These calculated values have been blurred a little, so none is exact.

If approximate HSE06 hybrid DFT is used for the complex formed by La replacing Sr and a Ti-site vacancy in tetragonal strontium titanium trioxide (remark: sensitive to the host's soft mode; the perfect host can distort, which the reference lacks; the host may rearrange around La_Sr–v_Ti(+1); La_Sr–v_Ti can rearrange into a lower defect; the host may rearrange around v_Ti(0); v_Ti can rearrange into a lower defect), the resulting binding energy (positive if they attract) (La_Sr(+1) + v_Ti(0) → La_Sr–v_Ti(+1)) is 0.04 eV.
The approximate HSE06 hybrid DFT result for the binding energy (positive if they attract) (Fermi level at the valence band's top) of the complex formed by C replacing O and C replacing O in sapphire (aluminum(III) oxide) (remark: C_O–C_O(+8) may not be converged; the host may rearrange around C_O–C_O(+8); C_O(+6) may not be converged; a level of C_O–C_O may be missing) is about -6.90 eV.
Applied to the complex formed by O replacing S and interstitial H in tungstenite (tungsten(IV) sulfide) (P6$_3$/mmc), approximate HSE06 hybrid DFT gives the binding energy (positive if they attract) (Fermi level at the valence band's top) as about 0.6 eV.
Entry for the complex formed by S replacing P and a P-site vacancy in gallium monophosphide (GaP) (remark: S_P–v_P can rearrange into a lower defect; v_P can rearrange into a lower defect): approximate r2SCAN meta-GGA binding energy (positive if they attract) (S_P(+1) + v_P(+1) → S_P–v_P(+2)) = -0.7 eV.
For a system consisting of Sn on Ga's site next to interstitial O in InGaZnO4 (P2/m, an ordered alloy) (remark: Sn_Ga–O_i(+1) is lower with its parts further apart), the approximate HSE06 hybrid DFT binding energy (positive if they attract) (Sn_Ga(+1) + O_i(0) → Sn_Ga–O_i(+1)) is about 0.09 eV.
Going by approximate r2SCAN meta-GGA, the binding energy (positive if they attract) (S_O(0) + Si_Zn(+2) → S_O–Si_Zn(+2)) for S on O's site next to Si on Zn's site in wurtzite ZnO (P63mc) should be -0.35 eV.
Modelling the complex formed by Ge replacing Ga and Ti replacing Ga in beta-gallium sesquioxide with approximate PBE0, one finds that the binding energy (positive if they attract) (Ge_Ga(+1) + Ti_Ga(+1) → Ge_Ga–Ti_Ga(+2)) is -0.38 eV.
Approximate HSE06 hybrid DFT binding energy (positive if they attract) (Fermi level at the valence band's top) for the complex formed by Ge on a lattice site and Sb on a lattice site in elemental silicon (Si): about -0.06 eV.
Turning to the complex formed by Al replacing Si and a Si-site vacancy in zinc-blende carborundum (remark: Al_Si–v_Si can rearrange into a lower defect; v_Si can rearrange into a lower defect), the approximate HSE06 hybrid DFT binding energy (positive if they attract) (Al_Si(-1) + v_Si(-1) → Al_Si–v_Si(-2)) amounts to -0.64 eV.
